# Surrogate-model predictions (not simulated directly)

ML-r2SCAN+rVV10 gives Bi₂Te₃ monolayer supported on CoSi₂ (110) an unrelaxed work of separation W_sep of 1.11 J/m².
ML-r2SCAN+rVV10 predicts that monolayer ZrSe2 on Cd(10-10) has an unrelaxed work of separation W_sep of 0.50 J/m².
ML-r2SCAN+rVV10 gives Bi₂Te₃ monolayer supported on 1T-TaSe₂ an unrelaxed work of separation W_sep of 0.27 J/m².
ML-r2SCAN+rVV10 predicts that phosphorene monolayer supported on CoSi₂ (110) has an unrelaxed work of separation W_sep of 1.93 J/m².
ML-r2SCAN+rVV10 predicts that GaTe monolayer supported on VSe₂ has an unrelaxed work of separation W_sep of 0.26 J/m².
ML-r2SCAN+rVV10 predicts that BiOCl monolayer supported on RhTe₂ has an unrelaxed work of separation W_sep of 0.23 J/m².
ML-r2SCAN+rVV10 gives GeSe monolayer supported on Ag (110) an unrelaxed work of separation W_sep of 0.97 J/m².
ML-r2SCAN+rVV10 gives phosphorene monolayer supported on Ca₂N an unrelaxed work of separation W_sep of 1.83 J/m².
ML-r2SCAN+rVV10 predicts that monolayer MoS2 on RhTe2 has an unrelaxed work of separation W_sep of 0.31 J/m².
ML-r2SCAN+rVV10 gives monolayer MoSe2 on Bi(0001) an unrelaxed work of separation W_sep of 0.29 J/m².
ML-r2SCAN+rVV10 gives BiOI monolayer supported on Pt (100) an unrelaxed work of separation W_sep of 0.97 J/m².
ML-r2SCAN+rVV10 predicts that BiOBr monolayer supported on PdTe₂ has an unrelaxed work of separation W_sep of 0.22 J/m².
ML-r2SCAN+rVV10 gives monolayer WS2 on Ti2CCl2 an unrelaxed work of separation W_sep of 0.30 J/m².
ML-r2SCAN+rVV10 gives Sb₂Te₃ monolayer supported on Ag (111) an unrelaxed work of separation W_sep of 0.83 J/m².
ML-r2SCAN+rVV10 gives monolayer Bi2Te3 on Re(0001) an unrelaxed work of separation W_sep of 1.71 J/m².
ML-r2SCAN+rVV10 predicts that monolayer MoSi2N4 on RuO2(110) has an unrelaxed work of separation W_sep of 0.39 J/m².
ML-r2SCAN+rVV10 gives monolayer MoS2 on Y(10-10) an unrelaxed work of separation W_sep of 2.28 J/m².
ML-r2SCAN+rVV10 gives BiOBr monolayer supported on Pd (100) an unrelaxed work of separation W_sep of 0.80 J/m².
ML-r2SCAN+rVV10 gives α-In₂Se₃ monolayer (tetrahedral In down) supported on Bi (01-12) an unrelaxed work of separation W_sep of 0.28 J/m².
ML-r2SCAN+rVV10 predicts that BiOCl monolayer supported on Pd (100) has an unrelaxed work of separation W_sep of 0.77 J/m².
ML-r2SCAN+rVV10 predicts that PtSe₂ monolayer supported on TiN (100) has an unrelaxed work of separation W_sep of 1.02 J/m².
ML-r2SCAN+rVV10 gives WSi₂N₄ monolayer supported on Sb (0001) an unrelaxed work of separation W_sep of 0.25 J/m².
ML-r2SCAN+rVV10 gives PdSe₂ monolayer supported on Ru (0001) an unrelaxed work of separation W_sep of 3.44 J/m².
ML-r2SCAN+rVV10 gives Bi₂Se₃ monolayer supported on CuZn (110) an unrelaxed work of separation W_sep of 1.03 J/m².